Rough figures, taken from calculations and perturbed at random.

Here the valence band offset (GaAs relative to Al0.75Ga0.25As0.75P0.25) for the junction between GaAs and Al0.75Ga0.25As0.75P0.25 on a (001) GaAs substrate is given by approximate HSE06 with spin–orbit coupling as 0.45 eV.
Within the approximate DFT-HSE06 approximation, the association energy (> 0 is attractive) for neutral defects for Ba on Hf's site next to interstitial Cu in monoclinic HfO2 (P21/c) (remark: the host may rearrange around Ba_Hf(0)) takes the value about 5.1 eV.
Note on LaOCl on ScOBr (remark: this method failed a lab check: barrier for holes): valence band offset (ScOBr relative to LaOCl) with approximate r2SCAN+rVV10 with HSE06 band edges is 0.23 eV.
For a system consisting of Ni_i migration in aluminum nitride (2+ charge state, unpaired electrons: 2), the approximate DFT-r2SCAN Em (3D, upper bound) is about 2.37 eV.
